These calculated values have been blurred a little, so none is exact

polar orthorhombic HfO2 (Pca2_1), pair made of the H interstitial and a Mg-on-Hf substitution
functional: approximate DFT-HSE06
E(3−/−) - E_VBM: 4.6 eV

4H-SiC, pair made of a Si vacancy and a C vacancy
functional: approximate DFT-HSE06
E(2−/−) - E_VBM: 2.73 eV